Learned estimates of DFT results for real and hypothetical materials:

compound	symmetry	system	functional	remark	result
Sr-Ir compound Sr₅Ir₂	C2/c, monoclinic	(010) face	ML-r²SCAN	-	surface energy 0.54 J/m²
HfAg/a-Al₂O₃ stack	-	-	ML-r²SCAN	a learned potential made the glass	unrelaxed work of separation 1.51 J/m²
TlCa₄InNb₂O₁₂ (001)	I4₁/a, tetragonal	-	ML-r²SCAN	-	ionization energy 5.45 eV
Na4Pd2O	I4/mmm	neutral O vacancy, O-rich	ML-r²SCAN	-	formation energy 4.41 eV
MgBeSn2As4	I-4	interstitial H, in the growth that favours it most	ML-r²SCAN+rVV10 with HSE06 band edges	further charges may be stable	formation energy with Fermi level in mid gap 1.65 eV
amorphous Si1O0.44N1.04 on monolayer WSe2	-	-	ML-r²SCAN with hybrid band edges	a learned potential made the glass; this method failed a lab check	electron barrier 1.57 eV
bilayer Cu2As4S3Cl2	-	-	ML-r²SCAN+rVV10	this method failed a lab check	work of separation 0.351 J/m²
amorphous Fe77Nb8P8Zr7	-	-	ML-r²SCAN	a learned potential made the glass; the modulus is about 15% above a fully relaxed glass's	Young's modulus 136 GPa
GeTe₂ (0001)	P-3m1, trigonal	-	ML-r²SCAN	-	adsorption energy of O by r2SCAN 1.66 eV
amorphous Ge-Te-Se (35 at.% Te and 28 at.% Se, balance Ge)	-	-	ML-r²SCAN	a learned potential made the glass	static dielectric constant 18.2
Ni-Ga compound Ni₃Ga₄	R-3m, rhombohedral	(10-14) face	ML-r²SCAN	-	adsorption energy of H by r2SCAN -0.30 eV
yttrium magnesium titanium nitride (Y₇MgTi₈N₁₆)	Fmmm, orthorhombic	-	ML-r²SCAN	-	shear modulus 153 GPa